Estimates for ideal, clean interfaces

monoclinic TaSe3(001) on a cubic PtAl(110) substrate
functional: ML-r²SCAN+rVV10
work of separation: 1.37 J/m²

P63/mmc Ti2InN(0001) on Im-3m Na(111)
functional: ML-r²SCAN+rVV10
work of separation: 1.57 J/m²

monoclinic Ga2O3(100) on a tetragonal PbClF(001) substrate
functional: ML-r²SCAN+rVV10
work of separation: 0.37 J/m²

cubic ScPt3(110) on a cubic YMg(100) substrate
functional: ML-r²SCAN+rVV10
work of separation: 4.97 J/m²

hexagonal Ta4AlC3(0001) on a rhombohedral LaCuO3(11-20) substrate
functional: ML-r²SCAN+rVV10
work of separation: 5.35 J/m²

Pm-3n Nb3Au(110) on Ia-3 Dy2O3(110)
functional: ML-r²SCAN+rVV10
remark: this method failed a lab check: work of separation
work of separation: 2.44 J/m²

Cmcm Sr2Ta2O7(010) on Pm-3m KZnF3(110)
functional: ML-r²SCAN+rVV10
work of separation: 0.78 J/m²

CuAu(101) on LaOBr(001) (matlockite structure)
functional: ML-r²SCAN+rVV10
remark: this method failed a lab check: a work of adhesion's change between two substrates
work of separation: 0.41 J/m²

P63/mmc TaS2(0001) on Pnma LaAsTe(001)
functional: ML-r²SCAN+rVV10
remark: this method failed a lab check: work of separation
work of separation: 0.81 J/m²

P4/nmm TaMoN(001) on Pnma TiSi(210)
functional: ML-r²SCAN+rVV10
work of separation: 1.68 J/m²

Pm-3m FeCo(110) on P63/m Nb3Se4(10-10)
functional: ML-r²SCAN+rVV10
work of separation: 1.96 J/m²

C15 MgCu2(111) on a CrB-type NiB(110) substrate
functional: ML-r²SCAN+rVV10
work of separation: 3.14 J/m²

chalcopyrite AgInTe2(110) on a rhombohedral MnTiO3(10-14) substrate
functional: ML-r²SCAN+rVV10
work of separation: 0.53 J/m²

η′-Cu6Sn5(100) on a hexagonal MoC(10-11) substrate
functional: ML-r²SCAN+rVV10
work of separation: 2.68 J/m²

orthorhombic LaOS(201) on a hexagonal MoTe2(0001) substrate
functional: ML-r²SCAN+rVV10
work of separation: 0.35 J/m²

cubic CoAl(100) on an orthorhombic V3B4(110) substrate
functional: ML-r²SCAN+rVV10
work of separation: 5.29 J/m²

cubic RuAl(100) on an orthorhombic Ti9Se2(010) substrate
functional: ML-r²SCAN+rVV10
work of separation: 4.81 J/m²

monoclinic Pt5Se4(001) on a rhombohedral KNdTe2(10-14) substrate
functional: ML-r²SCAN+rVV10
remark: this method failed a lab check: work of separation
work of separation: 0.85 J/m²

cubic MgAu(110) on a fcc Rh(110) substrate
functional: ML-r²SCAN+rVV10
work of separation: 3.36 J/m²

Fm-3m ZrC(100) on P2/c GdTaO4(11-1)
functional: ML-r²SCAN+rVV10
remark: this method failed a lab check: work of separation
work of separation: 1.27 J/m²

I4/mmm Y2BiO2(001) on Pm-3m LaPb3(110)
functional: ML-r²SCAN+rVV10
work of separation: 1.86 J/m²

hexagonal Ta4AlC3(0001) on a tetragonal CoPt(101) substrate
functional: ML-r²SCAN+rVV10
work of separation: 5.12 J/m²

trigonal CaCd2Sb2(0001) on a trigonal Pr2O3(0001) substrate
functional: ML-r²SCAN+rVV10
work of separation: 0.88 J/m²

cubic CoO(100) on a rhombohedral Cs2O(10-14) substrate
functional: ML-r²SCAN+rVV10
work of separation: 0.78 J/m²

tetragonal Ni3P(110) on a cuprite Cu2O(110) substrate
functional: ML-r²SCAN+rVV10
remark: this method failed a lab check: work of separation
work of separation: 2.06 J/m²

tetragonal ZrAl3(001) on a rhombohedral KBrO3(11-20) substrate
functional: ML-r²SCAN+rVV10
remark: this method failed a lab check: work of separation
work of separation: 5.92 J/m²

hexagonal Hf2S(10-12) on a fcc Cu(100) substrate
functional: ML-r²SCAN+rVV10
work of separation: 3.45 J/m²

P21/c NdS2(100) on P4/nmm PbClF(001)
functional: ML-r²SCAN+rVV10
work of separation: 0.77 J/m²

orthorhombic VB(010) on a cubic AgBr(100) substrate
functional: ML-r²SCAN+rVV10
remark: this method failed a lab check: work of separation
work of separation: 1.64 J/m²

fcc Rh(100) on a tetragonal CuGaS2(110) substrate
functional: ML-r²SCAN+rVV10
remark: this method failed a lab check: work of separation
work of separation: 2.46 J/m²

hexagonal NbAu2(11-20) on an orthorhombic CoB(210) substrate
functional: ML-r²SCAN+rVV10
work of separation: 3.68 J/m²

Fm-3m Au(110) on P-3m1 ThCu2P2(0001)
functional: ML-r²SCAN+rVV10
remark: this method failed a lab check: work of separation
work of separation: 1.67 J/m²